ML-r2SCAN+rVV10 gives amorphous Sn48Al33As19 oxide (remark: a learned potential made the glass) a Young's modulus of 127 GPa. ML-r2SCAN predicts that ZrPt3 (space group Pm-3m, #221) has a resistivity at 300 K of 11.1 μΩ cm. ML-r2SCAN predicts that CuZn7 (space group Fm-3m, #225) has a plasma frequency of 9.50 eV. ML-r2SCAN+rVV10 with HSE06 band edges predicts that monolayer h-BN on a Ti(10-11) electrode (remark: this method failed a lab check) has an electron barrier of 1.94 eV. ML-r2SCAN+rVV10 predicts that a neutral Zr vacancy in CoZr16Br31 (space group R3m) (Zr-rich) has a formation energy of 1.52 eV. ML-r2SCAN with HSE06's shift predicts that melt-quenched amorphous (B2O3)0.93(Ga2O3)0.07 (remark: a learned potential made the glass; this method failed a lab check) has a predicted Tauc gap of 7.27 eV. ML-GW (G0W0 from r2SCAN) gives K3RbNa3Sb3O11 (space group P21, #4) a predicted band gap of 5.44 eV. ML-r2SCAN gives Ca6Sc18Al16Ga11Ag3 (space group Imm2) a formation energy of -0.53 eV/atom. ML-r2SCAN predicts that La3Y2Sc (space group Cm, #8) has a predicted band gap of 0.00 eV. ML-r2SCAN predicts that TiNb2Ni6Rh3 (space group I4/mmm, #139) has a predicted band gap of 0.00 eV. ML-HSE06 predicts that Li on Mg's site in YMg2NbN4 (space group Pmn21) (remark: further charges may be stable) has a transition level above valence band (0/-1) of 0.46 eV. ML-r2SCAN predicts that Zr2TaC3 (space group I4/mmm, #139) has a resistivity at 300 K of 19.6 μΩ cm. ML-r2SCAN with HSE06's shift predicts that melt-quenched amorphous (ZrO2)0.557(ZnO)0.307(Al2O3)0.136 (remark: a learned potential made the glass; this method failed a lab check) has a predicted Tauc gap of 5.10 eV. ML-r2SCAN predicts that C12H13N3O3 (space group P-1) has a mean lattice thermal conductivity with one isotope of each element at 300 K by the Boltzmann equation in r2SCAN of 1.66 W/(m K). ML-r2SCAN with HSE06 band edges gives Ni_Cu in La2Cu2O2TeS (space group P4mm, #99) (remark: further charges may be stable) a transition level above valence band (0/-1) of 1.44 eV. ML-r2SCAN+rVV10 predicts that monolayer GaS on an Y(0001) electrode has a unrelaxed work of separation of 5.50 J/m².